Machine-learning estimates for materials that may not exist:

Calculations on Ta diffusion via vacancies in lithium metatantalate (R3̄, rhombohedral) (ion charge: 2, path: the easiest) with ML-r2SCAN on a learned potential's paths yield a migration energy ΔE_m of 2.19 eV.
With ML-HSE06 hybrid DFT, we obtain for Na₂O₇P₂Pd (C2/c, monoclinic) an ε_inf of 2.63.
Calculations on HfRh on top of InAlP₂ (110) with ML-r2SCAN with HSE06 band edges (remark: this method failed a lab check) yield a barrier height Φ_Bn of 0.95 eV.
With ML-HSE06 hybrid DFT, we obtain for amorphous silicon yttrium oxynitride (Si₀.₉₆Y₀.₀₄O₁.₀₅₃N₀.₆₁₈) (remark: a learned potential made the glass) a predicted E_g including tail states of 4.49 eV.
Calculations on the rubidium sodium zinc antimonide RbNa₃ZnSb₂ (P6₃/mmc, hexagonal) with ML-r2SCAN+rVV10 yield a conduction-band effective mass of 0.241 m_e.
Calculations on ZnSe/InAlSb (31.25% In) on a (001) InP substrate with ML-HSE06 + SOC (remark: this method failed a lab check) yield a conduction-band edge of In₀.₃₁₂₅Al₀.₆₈₇₅Sb above that of ZnSe of 0.42 eV.
With ML-DFT (PBEsol), we obtain for intermetallic BaAl₄Ag (F4̄3m, cubic) a predicted band-gap energy of 0.00 eV.
With ML-r2SCAN+U, we obtain for the Np–Ni exchange defect in neptunium nickel oxide NpNiO₃ (P1̄, triclinic) (charge: 0) a defect formation energy E_form of a closely spaced antisite pair of 2.47 eV.
Calculations on the (011̄1) surface plane of lithium titanium sulfide LiTi₂S₄ (P3̄m1, trigonal) with ML-r2SCAN meta-GGA yield a r2SCAN-calculated adsorption energy E_ads for H₂O of -0.70 eV.
Calculations on a tetragonal V₃B₂ (100) contact to cubic MgAl₂O₄ (110) with ML-r2SCAN+rVV10 with HSE06 band edges (remark: this method failed a lab check) yield a barrier height Φ_Bn of 2.71 eV.
Calculations on a-Se₀.₆₃Te₀.₂₇Nb₀.₁ with ML-r2SCAN+rVV10 (remark: a learned potential made the glass) yield a formation energy per atom (E_form) of -0.09 eV/atom.
Calculations on O₁₁Si₅Sr (P2₁/c, monoclinic) with ML-r2SCAN meta-GGA yield an average lattice thermal conductivity κ_L at 300 K without isotope scattering (Boltzmann transport equation, r2SCAN) of 2.10 W/m-K.